Machine-learning estimates, not calculations

{"compound": "diamond cubic Si", "space_group": "Fd-3m", "system": "Ca on Si's site next to interstitial Co", "method": "ML-estimated hybrid DFT (HSE06)", "remark": "shallow levels aren't counted", "E(+1/0) - E_VBM [eV]": 0.43}